Formula  Space group  System  Theory  Remark  Result
amorphous Sn18.6In11.8Si2.9Ga2.5O64.3  -  -  ML-r2SCAN  a learned potential made the glass  static dielectric constant 14.1
Ca4Cu3Al  Pmm2, No. 25  -  ML-r2SCAN  -  plasma frequency 4.00 eV
Yb3TiNb5Si2Ni8  P-4m2  -  ML-r2SCAN  -  predicted band gap 0.00 eV
Sr2InGaO5  P1, No. 1  -  ML-r2SCAN  -  predicted band gap 2.41 eV
Cs2SbAu2F11  P4/mmm, No. 123  -  ML-r2SCAN  -  mean electron effective mass 1.87 m_e
AlAs1−xPx (x = 0.8125)/In0.5Ga0.5As0.5625Sb0.4375 heterojunction, pseudomorphic on GaSb(001)  -  -  ML-HSE06 with spin–orbit coupling  this method failed a lab check  electron barrier from the first layer into the second -0.10 eV
CaCd3Se4  I-42m, No. 121  (110) slab  ML-r2SCAN  -  ionization energy 6.05 eV
Na2HfSi2O7  P-1, No. 2  substitutional Ta on the Hf site  ML-r2SCAN with HSE06 band edges  further charges may be stable  transition level above valence band (+1/0) 4.81 eV
amorphous Si28.3Y6.3Al2.6O48.3N14.4  -  -  ML-r2SCAN  a learned potential made the glass  predicted gap with tail states 3.76 eV
film of face-centered cubic Al (100) on orthorhombic SrV2O6 (001)  -  -  ML-r2SCAN+rVV10 with HSE06 band edges  this method failed a lab check  electron barrier 0.51 eV
CuHg2GaS4  I-4  V on Ga's site  ML-HSE06  further charges may be stable  transition level above valence band (+1/0) 0.37 eV
Cmce Ga(111) on Pnma Sb2Se3(101)  -  -  ML-r2SCAN+rVV10  this method failed a lab check  work of separation 0.70 J/m²